Estimates, from a fitted model

# ML-estimated formation enthalpy [eV per atom]
In2Ga3S6 -0.79
GeCl2 (germanous chloride) -0.91
CuRu2 0.11
MnCd3S4 -0.82
Cu3ZrO3 -1.72
Li7Ru2 0.07
SrAlSiO4F -3.55
YGa3 -0.59
CoOF (cobalt(III) oxyfluoride) -1.60
Ba2Se4Ti -1.87
Cu2PLiO5 -1.86
EuTm2FeS6 -1.85
Ba5CdSb2As2 -1.11
AlBi4Br4 -0.65
K0.9Eu0.1B5.67 -0.23
Mo1.27Pt0.73 -0.24
BSbO4 -2.02
Na2MgC5O12 -1.82
La4Pt3 -1.05
P0.0598V2.9322O4 -2.53
TiSeO4 -2.05
Eu2Ge2Te7 -0.77
Na3WSe3N -0.82
Cr4Si -0.21
As7Pb3NO19 -1.34
HClO3 -0.28
ErAl6Fe6 -0.34
NiH6I 0.02
Sc2Sn2O7 -2.85
Ag3BiTe3 (R3c) -0.13
Ho2SnI10 -1.09
Ag2F6Ir -1.43